CeMn4Mg8 (I4/mmm); ML-DFT-r2SCAN; Fermi velocity vF (rms) 2.64 ×10⁵ m/s
Cu7Fe7Al2TiTa28 (Cmc21); ML-DFT-r2SCAN; Fermi velocity vF (rms) 1.83 ×10⁵ m/s
InSi6 (Cmmm); ML-DFT-r2SCAN; Fermi velocity vF (rms) 7.02 ×10⁵ m/s
VTaGe2 (C2/m); ML-DFT-r2SCAN; Fermi velocity vF (rms) 3.23 ×10⁵ m/s